Learned estimates of DFT results for known or invented materials.

ML-GGA-PBEsol gives monoclinic C7H3N2O6Rb [C2/c] an estimated least direct gap of 1.9 eV.

ML-HSE gives monoclinic Cd2TiGaSe2S2 [Cm] an estimated least direct gap of 1.4 eV.

ML-HSE predicts that orthorhombic Ba2SrCa6Mo3N12 [Pbca] has an estimated least direct gap of 3.4 eV.

ML-r2SCAN+rVV10 predicts that monoclinic CeSi2Pt3Br18 [C2] has an estimated least direct gap of 0.7 eV.

ML-HSEsol predicts that monoclinic CuGa3As2Ba2 [C2/m] has an estimated least direct gap of 0.5 eV.

ML-r2SCAN+U+rVV10 predicts that cubic Li2InCrCl6 [Fm-3m] has an estimated least direct gap of 1.4 eV.

ML-HSE gives trigonal NaIrTeO6 [P-31c] an estimated least direct gap of 1.3 eV.

ML-HSE gives hexagonal Ba3Sr3Sb4Ga2 [P-62m] an estimated least direct gap of 0.6 eV.

ML-HSE gives orthorhombic Li3Al7O12 [Pnn2] an estimated least direct gap of 6.3 eV.

ML-r2SCAN+U predicts that MnSnVO6 [P2/c] has an estimated least direct gap of 0.7 eV.

ML-r2SCAN+U+rVV10 gives triclinic AuPaBr6 [P-1] an estimated least direct gap of 1.8 eV.

ML-r²SCAN predicts that NaCuNb2S4 [P21/m] has an estimated least direct gap of 0.8 eV.

ML-HSEsol gives C7H8ClNOZn [P212121] an estimated least direct gap of 4.7 eV.

ML-HSE gives monoclinic La4MnSi5O18 [Pm] an estimated least direct gap of 3.0 eV.

ML-r2SCAN+rVV10 gives trigonal ScInCdBr6 [P312] an estimated least direct gap of 2.3 eV.

ML-GGA-PBEsol gives KCuO2 [C2/m] an estimated least direct gap of 1.1 eV.

ML-HSE gives tetragonal LaBiOTe2 [P4/nmm] an estimated least direct gap of 0.8 eV.

ML-HSE gives tetragonal BaCaCl4F16 [I-4] an estimated least direct gap of 5.3 eV.

ML-r2SCANh gives orthorhombic CsNbO3 [Cmc2_1] an estimated least direct gap of 4.5 eV.

ML-HSE gives tetragonal YTaO4 [P4/mmm] an estimated least direct gap of 4.7 eV.

ML-HSE gives tetragonal RaY2F8 [P4/mmm] an estimated least direct gap of 8.8 eV.

ML-r²SCAN predicts that monoclinic Nb2Ag2PdF17 [C2/c] has an estimated least direct gap of 0.5 eV.

ML-r2SCAN+U predicts that Mn2Ga3AlO8 [R-3m] has an estimated least direct gap of 2.5 eV.

ML-HSE predicts that K3Ra2PuO6 [C2/m] has an estimated least direct gap of 3.3 eV.

ML-GW (G₀W₀@r2SCAN) gives cubic TiAuIn [F-43m] an estimated least direct gap of 0.8 eV.

ML-r²SCAN gives cubic Na4Al3Si3O12I [P-43n] an estimated least direct gap of 4.7 eV.

ML-r2SCAN+U gives triclinic LiCr(TaO4)F [P-1] an estimated least direct gap of 3.1 eV.

ML-HSE predicts that triclinic Rb2Ga2O(VO4)2 [P-1] has an estimated least direct gap of 5.1 eV.

ML-r²SCAN predicts that monoclinic Ga3LaO6 [C2/c] has an estimated least direct gap of 3.7 eV.

ML-r2SCAN+U predicts that AgKUBr6 [P-31c] has an estimated least direct gap of 1.5 eV.

ML-HSE predicts that tetragonal FrK2RuO4 [I-4m2] has an estimated least direct gap of 2.1 eV.

ML-r²SCAN gives orthorhombic AgCdInS3 [C222_1] an estimated least direct gap of 0.9 eV.